Estimates, from a fitted model

# ML-estimated Poisson's ratio; ML-estimated Debye temperature [K]
CLiNZr = 0.23, 568
TiN0.864C0.096 = 0.22, 864
Ag2Se0.9O0.1 = 0.41, 149
YTiV = 0.32, 266
Pt0.85Rh0.15 = 0.37, 251
B2Fe3Zn = 0.26, 558
SrGeN2 = 0.31, 402
Ti3Zr2O3N2 = 0.27, 583
cubic Zr4VC4N (Fm-3m, #225) = 0.21, 659
Ta8Ti2C9N = 0.22, 594
Mn2.15Ir2Se3B2 = 0.30, 255
CaNd2Al2O7 = 0.24, 598
BaDyMg2P3 = 0.22, 342
PrPt2Ga2C = 0.33, 271
Sm6Hf6SiO23 = 0.28, 452
BH7SiO = 0.29, 308
Ca0.99Sr0.01O = 0.21, 639
cubic Zr0.3Nb0.7C0.964 (Fm-3m, #225) = 0.21, 759
Mg3AlBGa = 0.26, 419
Ba0.92Ni4S8.4Sn3.6 = 0.26, 287
Na3Ce4BePO7 = 0.27, 376
SrH4SO6 (C2/c) = 0.34, 343
YC0.5Cu1.5 = 0.29, 317
Sr2MnTl2O7 = 0.30, 344